ML-DFT (r2SCAN) gives a Ru2Si contact to α-Ga2O3(11-20) an interface energy per unit area of 0.9 J/m2.
ML-DFT (r2SCAN) gives a dilute Al solute in Mo in Im-3m a ΔH_sol (elemental solute reference) of -0.7 eV.
ML-r2SCAN+U predicts that Tutton salt Tl2Mn(SeO4)2·6H2O has a shear modulus G of 8 GPa.
ML-DFT (r2SCAN) predicts that aluminum silicon oxynitride glass (Si/(Al+Si) = 0.4, N/(N+O) = 0.1) (remark: a learned potential made the glass) has a form. energy of -2.8 eV per atom.
ML-r2SCAN+rVV10 predicts that BeY2Ca3As2N8 in C2/m (temperature: 300) has a Tr(κL)/3 of the isotopically pure material at 300 K (BTE, r2SCAN functional) of 4 W m⁻¹ K⁻¹.
ML-DFT (r2SCAN) predicts that Al4Ir5Os5Pd8 in R3m has an estimated band gap of 0.0 eV.
ML-r2SCAN+rVV10 with HSE06 band edges gives monoclinic AlGa3N4(010) [wurtzite (11-20)] with a trigonal HfS2(0001) overlayer an Ev(HfS2) - Ev(AlGa3N4) of -0.4 eV.
ML-r2SCAN+rVV10 gives amorphous Sb47Se30Te23 (remark: a learned potential made the glass) a mass density ρm of 5.6 g/cm3.